SiAs (P-62m)
functional: ML-HSE06
estimated band gap with SOC: 1.42 eV

Rb4K3NaBr8 (R-3m)
functional: ML-HSE06
estimated band gap with SOC: 5.35 eV